These calculated values have been blurred a little, so none is exact

approximate HSE06 hybrid DFT run on m-HfO2, Y dopant on a Hf site (remark: the host may rearrange around Y_Hf(+1)) finished: trap level Et − Ev (+/0) = 0.23 eV
approximate HSE06 hybrid DFT run on diamond cubic Si in Fd-3m, Au on Si's site next to S on Si's site (remark: at or just beyond a band edge in HSE06) finished: trap level Et − Ev (2+/+) = 0.01 eV
approximate HSE06 hybrid DFT run on zinc-blende GaSb in F-43m, Te on Sb's site next to a vacancy of Ga finished: trap level Et − Ev (0/-) = 0.2 eV
approximate HSE06 hybrid DFT run on 4H-CSi, C-on-Si antisite neighboring a Cl dopant on a C site (remark: C_Si–Cl_C can rearrange into a lower defect) finished: trap level Et − Ev (2+/+) = 1.94 eV
approximate HSE06 hybrid DFT run on wurtzite AlN, Hf dopant on an Al site neighboring a Zr dopant on an Al site finished: trap level Et − Ev (+/0) = 4.67 eV